Estimated by a model fitted to DFT

Task: estimate the estimated r2SCAN result for O migration by the interstitial mechanism in SiC (P63mc) (4H, charge +2).
Answer: migration enthalpy 2.65 eV